Rough figures, taken from calculations and perturbed at random

When a vacant oxygen site complexed with a carbon-for-oxygen substitution in m-HfO2 is calculated with approximate HSE06, the association energy (positive if bound) for neutral pair from neutral constituents is 3.89 eV.

When a silicon antisite on the carbon site complexed with a gallium-for-silicon substitution in 4H-SiC is calculated with approximate HSE06 (remark: Ga_Si–Si_C(+5) can rearrange into a lower defect; Ga_Si–Si_C(+5) may not be converged; Ga_Si–Si_C can rearrange into a lower defect), the association energy (positive if bound) for (Ga_Si-Si_C) (q = +5) from Ga_Si (q = 0) + Si_C (q = +1) + 4 h⁺ is 1.64 eV.